{"compound": "PtLi2F6", "space_group": "P321, trigonal", "system": "at 300 K", "method": "ML-r2SCAN meta-GGA", "lattice thermal conductivity without isotope scattering [W/m·K]": 1.94}
{"compound": "Pt6Ge2P", "space_group": "P-62m, hexagonal", "method": "ML-r2SCAN meta-GGA", "E_form [eV per atom]": -0.34}
{"compound": "AlxGa1−xAs (x = 0.125)/Ge heterojunction on a (001) Zn0.6875Cd0.3125S substrate", "method": "ML-HSE06 + spin-orbit coupling", "remark": "this method failed a lab check", "VBO (Al0.125Ga0.875As − Ge) [eV]": -0.74}
{"compound": "TiCr3C", "space_group": "Pnma", "method": "ML-r2SCAN meta-GGA", "G-modulus [GPa]": 129}
{"compound": "Sr2Ru3O10 (100) grown on NiS (11-20)", "method": "ML-r²SCAN+rVV10", "remark": "this method failed a lab check", "work of separation [J/m2]": 0.87}
{"compound": "monolayer SnS2 on Sb(0001)", "method": "ML-r²SCAN+rVV10", "unrelaxed W_sep [J/m2]": 0.28}
{"compound": "NpLaRb2O6(1 1 1) surface", "space_group": "Fm-3m, cubic", "system": "from the bulk band edges", "method": "ML-HSE06 hybrid DFT", "ionisation energy [eV]": 5.05}
{"compound": "Al3BeSb3S(1 2 0) surface", "space_group": "Pmn21, orthorhombic", "method": "ML-r2SCAN meta-GGA", "specific surface energy [J/m2]": 0.52}
{"compound": "AlBa3LiAs2Se2", "space_group": "Pc, monoclinic", "method": "ML-r2SCAN meta-GGA", "high-frequency dielectric constant ε∞ (r2SCAN)": 6.51}
{"compound": "Sr3ON2I2", "space_group": "P21/c, monoclinic", "method": "ML-HSE06 hybrid DFT", "estimated bandgap energy [eV]": 3.03}
{"compound": "cubic CdS (100) covered by CaF2 (111), coincidence cell 2", "method": "ML-r²SCAN+rVV10 with HSE06 band edges", "VBO (CaF2 − CdS) [eV]": -3.96}
{"compound": "VMnK2F6", "space_group": "Fm-3m, cubic", "method": "ML-HSE06 hybrid DFT", "clamped-ion dielectric permittivity ε(∞)": 2.23}
{"compound": "non-crystalline Si–Al–Ti–O (23 at.% Si, 5.8 at.% Al, 5.5 at.% Ti and 65.7 at.% O)", "method": "ML-r2SCAN meta-GGA", "remark": "a learned potential made the glass", "form. energy [eV per atom]": -2.97}
{"compound": "InTi4N3", "space_group": "P63/mmc", "system": "N migration by the interstitial mechanism, path: the easiest", "method": "ML-r²SCAN on a learned potential's paths", "E_mig [eV]": 1.77}
{"compound": "TbHg (110) contact to InI (010)", "method": "ML-r²SCAN+rVV10 with HSE06 band edges", "remark": "this method failed a lab check; 4f levels left out", "barrier height ΦBn [eV]": 0.43}
{"compound": "PtNiCa2O", "space_group": "P63, hexagonal", "method": "ML-HSE06 hybrid DFT", "estimated bandgap energy [eV]": 0.00}